## Pm2GdVO7 in I4_1/amd, evaluated at temperature T = 300 K
ML-DFT (r2SCAN) results
lattice thermal conductivity along the c axis: 2.64 W/(m K)

## CsLa3CCl6 in P-1
ML-r²SCAN+rVV10 results
energy separation to the next conduction band: 0.17 eV

## C10H12O4 in P3_112
ML-r²SCAN+rVV10 shifted to the HSE06 gap results
ideal solar conversion efficiency of a 0.5 micron thick PV cell without phonon-assisted absorption: 0.0 %

## KPt2Se3 in P6_3mc
ML-DFT (r2SCAN) results
elastic modulus: 36.1 GPa